Formula & Space group & Method & Free-carrier plasma frequency [eV] \\
\hline
NiIrZnGa & F$\bar{4}$3m & ML-r²SCAN & 5.76 \\
SrPd$_{2}$Ga$_{3}$ & Cmcm & ML-r²SCAN & 3.79 \\